Estimated by a model fitted to DFT

When Li on Hf's site next to Y on Hf's site in monoclinic HfO2 (P21/c) is calculated with surrogate HSE, the E<sub>bind</sub> (positive = bound) for (Li<sub>Hf</sub>-Y<sub>Hf</sub>)<sup>2-</sup> from Li<sub>Hf</sub><sup>-</sup> + Y<sub>Hf</sub><sup>-</sup> is 0.31 eV.

When the As<sub>Zr</sub>–Li<sub>Zr</sub> complex in monoclinic zirconia is calculated with surrogate HSE, the E<sub>bind</sub> (positive = bound) for neutral defects is 3.19 eV.

When Bi on Si's site next to interstitial K in diamond cubic Si (Fd-3m) is calculated with surrogate HSE, the E<sub>bind</sub> (positive = bound) for neutral defects is 0.11 eV.

When Li on Al's site next to a vacancy of O in alpha-Al2O3 (R-3c) is calculated with estimated HSE, the E<sub>bind</sub> (positive = bound) for (Li<sub>Al</sub>-V<sub>O</sub>)<sup>2-</sup> from Li<sub>Al</sub><sup>2-</sup> + V<sub>O</sub><sup>0</sup> is 0.24 eV.

When the Lu<sub>W</sub>–Nb<sub>W</sub> complex in 2H-tungsten diselenide is calculated with estimated HSE, the E<sub>bind</sub> (positive = bound) for (Lu<sub>W</sub>-Nb<sub>W</sub>)<sup>0</sup> from Lu<sub>W</sub><sup>+</sup> + Nb<sub>W</sub><sup>-</sup> is 0.57 eV.

When the C<sub>In</sub>–Sb<sub>In</sub> complex in bixbyite indium oxide is calculated with estimated HSE, the E<sub>bind</sub> (positive = bound) for Fermi energy at the conduction band edge is 0.58 eV.

We ran ML-HSE on the Si<sub>As</sub>–Ni<sub>i</sub> complex in zinc-blende gallium arsenide (F-43m, No. 216) and found that its E<sub>bind</sub> (positive = bound) for (Si<sub>As</sub>-Ni<sub>i</sub>)<sup>-</sup> from Si<sub>As</sub><sup>-</sup> + Ni<sub>i</sub><sup>0</sup> is 0.22 eV.

We ran ML-predicted HSE on the F<sub>O</sub>–Si<sub>Hf</sub> complex in monoclinic HZO (Pc, No. 7) (an ordered alloy) and found that its E<sub>bind</sub> (positive = bound) for (F<sub>O</sub>-Si<sub>Hf</sub>)<sup>5-</sup> from F<sub>O</sub><sup>-</sup> + Si<sub>Hf</sub><sup>2-</sup> + 2 e⁻ is 1.11 eV.

We ran surrogate HSE on the As<sub>O</sub>–N<sub>O</sub> complex in wurtzite beryllium oxide (P6<sub>3</sub>mc, No. 186) and found that its E<sub>bind</sub> (positive = bound) for (As<sub>O</sub>-N<sub>O</sub>)<sup>-</sup> from As<sub>O</sub><sup>0</sup> + N<sub>O</sub><sup>-</sup> is 0.35 eV.

We ran ML-predicted HSE on the Al<sub>Si</sub>–K<sub>Si</sub> complex in 4H-silicon carbide (P6<sub>3</sub>mc, No. 186) and found that its E<sub>bind</sub> (positive = bound) for (Al<sub>Si</sub>-K<sub>Si</sub>)<sup>0</sup> from Al<sub>Si</sub><sup>-</sup> + K<sub>Si</sub><sup>+</sup> is 0.6 eV.

When the Ag<sub>Al</sub>–Ta<sub>Al</sub> complex in w-aluminum nitride is calculated with ML-estimated HSE, the E<sub>bind</sub> (positive = bound) for (Ag<sub>Al</sub>-Ta<sub>Al</sub>)<sup>-</sup> from Ag<sub>Al</sub><sup>2-</sup> + Ta<sub>Al</sub><sup>+</sup> is 1.31 eV.

We ran ML-predicted HSE on the Be<sub>Ge</sub>–In<sub>Ge</sub> complex in germanium-I and found that its E<sub>bind</sub> (positive = bound) for Fermi energy at mid-gap is -0.59 eV.

When Lu on Ce's site next to P on Ce's site in ceria (CeO2) (Fm-3m) is calculated with surrogate HSE, the E<sub>bind</sub> (positive = bound) for Fermi energy at mid-gap is 0.48 eV.

We ran ML-estimated HSE on the Ga<sub>Sn</sub>–Ni<sub>i</sub> complex in tetragonal rutile tin dioxide and found that its E<sub>bind</sub> (positive = bound) for (Ga<sub>Sn</sub>-Ni<sub>i</sub>)<sup>2+</sup> from Ga<sub>Sn</sub><sup>0</sup> + Ni<sub>i</sub><sup>2+</sup> is 1.33 eV.

When the Sr<sub>Mg</sub>–Cu<sub>i</sub> complex in rock-salt magnesium oxide is calculated with ML-HSE, the E<sub>bind</sub> (positive = bound) for (Sr<sub>Mg</sub>-Cu<sub>i</sub>)<sup>-</sup> from Sr<sub>Mg</sub><sup>0</sup> + Cu<sub>i</sub><sup>-</sup> is 0.47 eV.

We ran surrogate HSE on the Ag<sub>Ga</sub>–Cr<sub>i</sub> complex in β-gallium oxide (C2/m, No. 12) and found that its E<sub>bind</sub> (positive = bound) for neutral defects is 5.49 eV.